Estimates, from a fitted model

Columns: ML-estimated band gap energy [electron volts]; ML-estimated highest zone-centre phonon frequency [cm⁻¹]; ML-estimated volume per atom [Å³]
Tl0.98In0.9Sn0.02Se2: 1.36, 227, 28.0
CsSiAsS5: 2.72, 574, 27.5
Ga1.17Sb0.83Se0.3: 0.72, 243, 27.1
CsCoP3O9 (P-6c2): 4.16, 1250, 14.49
DyEr2FeP2O11: 2.87, 1097, 12.19
Li0.92Na0.08MgN: 3.21, 616, 10.74
ZrSe1.6Te0.4: 0.65, 252, 25.9
CsB2Ag3S5: 2.83, 944, 22.3
InFeBi2S4Br4: 1.45, 328, 26.0
RbEuLuS3: 2.31, 271, 26.8
Ca0.4Pb0.6H4Cl2O2: 4.74, 2542, 14.36
H9Ga0.75In0.25N3Cl3: 4.94, 2860, 11.97
PTeI: 1.57, 362, 31.9
AgBCl4 (Fd-3m): 4.79, 790, 23.6
AlFe2As3O12 (P6_3/m): 2.86, 1020, 12.79
Al0.99Ga0.01N: 6.10, 750, 10.42